Estimates from a network trained on simulations (not simulated directly)

F-43m GaN(111)A on P-3m1 ZrS2(0001) was studied in ML-r2SCAN+rVV10 (remark: this method failed a lab check), where its W_sep equals 1.33 J/m².
The (001) surface of Mg2Si2SbP3 (C2) (from the bulk band edges) was studied in ML-DFT-HSE06, where its ionization potential equals 4.99 eV.
Sc2Se3O12 (P2_1/c) was studied in ML-DFT-r2SCAN, where its hole eff. mass equals 14.2 m_0.
CaSO4 (I41/a) was studied in ML-DFT-r2SCAN, where its static relative permittivity equals 8.5.
Within ML-r2SCAN+rVV10, amorphous As60Nb40 oxide (remark: a learned potential made the glass) is found to have a mass density (ρ) of 4.15 g/cm3.
Within ML-r2SCAN+rVV10 with HSE06 band edges, a film of monoclinic hafnium oxide (11-1) on monoclinic arsenic telluride (100) is found to have a valence band lineup (HfO2 measured from As2Te3) of -2.66 eV.
Within ML-r2SCAN with HSE06's shift, glassy Sr-B-Zr-O-N (cation ratio Sr:B:Zr = 67:23:10, N/(N+O) = 0.13) (remark: a learned potential made the glass; this method failed a lab check) is found to have an estimated Tauc gap of 3.90 eV.
A (001) slab of CuHf (P4/nmm) was studied in ML-RPBE, where its CO adsorption energy (RPBE) equals -1.16 eV.
A substitutional Bi impurity at the S site (Bi_S) in MgAg2SiSe3S (Cm) was studied in ML-DD-RSH-CAM (remark: further charges may be stable), where its acceptor ionization energy (0/-1) equals 1.51 eV.
Within ML-r2SCAN+rVV10, rhombohedral antimony(0001) on a tetragonal BaNb4O6(001) substrate (remark: this method failed a lab check) is found to have a W_sep of 0.76 J/m².
Within ML-r2SCAN+rVV10, Li4AsH (Cmc2_1) is found to have an estimated energy band gap of 2.05 eV.
A dilute Mn solute in Al (Fm-3m) was studied in ML-DFT-r2SCAN, where its solution energy relative to the elemental solute equals -0.61 eV.
Within ML-DFT-r2SCAN, a (101) slab of Nb4Cu4Th3S2 (P4_2/mnm) is found to have a surface energy of 1.59 J/m².
Within ML-DFT-r2SCAN, Na3VO4·6H2O (R3) is found to have a heat of formation of -1.45 eV atom⁻¹.
A (111) slab of AlPt3 (Pm-3m) was studied in ML-RPBE, where its hydrogen adsorption energy calculated with the RPBE functional equals -0.46 eV.
U3Ta4P8 (R-3m) was studied in ML-DFT-r2SCAN, where its modulus of rigidity (G) equals 79 GPa.
cubic ZrRu(100) on a tetragonal CoPt(101) substrate was studied in ML-r2SCAN+rVV10 (remark: this method failed a lab check), where its W_sep equals 4.24 J/m².
Within ML-r2SCAN+rVV10, WRuK2O6 (Fmm2) is found to have a bulk modulus B of 151 GPa.
The (2-1-13) surface of Ti6NiO12 (R-3) was studied in ML-DFT-r2SCAN, where its vacuum work function equals 4.78 eV.
Ta5Y11O28 (Pm) was studied in ML-DFT-r2SCAN (remark: without LO-TO splitting), where its maximum zone-center phonon frequency (no LO-TO splitting) equals 810 1/cm.
Within ML-r2SCAN+rVV10, Hg3KCs2P3 (P2_1) is found to have a heat of formation of -0.37 eV atom⁻¹.
Within ML-DFT-r2SCAN, LiMgPdSn-type GaNiCoMn is found to have a modulus of rigidity (G) of 95 GPa.
Within ML-r2SCAN+rVV10, rhombohedral SmSI(0001) on a trigonal BaMg2P2(10-11) substrate (remark: this method failed a lab check) is found to have a W_sep of 0.23 J/m².
Zn3NiLa3 (Cmcm) was studied in ML-DFT-r2SCAN, where its modulus of rigidity (G) equals 13.0 GPa.
A N monovacancy (V_N) in NbSr2N3 (C2/c) was studied in ML-DD-RSH-CAM (remark: further charges may be stable), where its transition level ε(+1/0) measured from the VBM equals 2.87 eV.
Within ML-r2SCAN+rVV10, Sr4Bi2S (I4/mmm) is found to have an estimated energy band gap of 0.98 eV.
Within ML-r2SCANh, AcO4N (Pcca) (remark: without LO-TO splitting) is found to have a maximum zone-center phonon frequency (no LO-TO splitting) of 1609 1/cm.
Within ML-DFT-r2SCAN, Ni4Ge3As9 (F-43m) is found to have a room-temperature resistivity of 56 uOhm cm.
Cs7Li5Cd3Mn2Fe2S14 (Cm) was studied in ML-DFT-HSE06, where its estimated energy band gap equals 2.38 eV.
Within ML-r2SCAN+rVV10, a neutral N monovacancy (V_N) in In2Rh6N (Fm-3m) (N-rich) is found to have an energy of formation of 1.21 eV.
Within ML-DFT-r2SCAN, glassy SiMgGeOx (Si:Mg:Ge = 78:16:6) (remark: a learned potential made the glass) is found to have a total dielectric constant (electronic + ionic) of 4.75.
Within ML-DFT-HSE06, CsAgPuS3 (Cmcm) is found to have an estimated energy band gap of 1.25 eV.